Approximate values from a learned model for materials that may not exist (not calculations).

When SrPd15Bi4 (space group P21) is calculated with ML-DFT-r2SCAN, the reflectivity at 550 nm is 60.8 %.